Surrogate-model predictions

According to surrogate r2SCAN, migration of the Re interstitial in 3C-carborundum (space group F4̄3m) (charge state +1) has a migration barrier of 2.35 eV.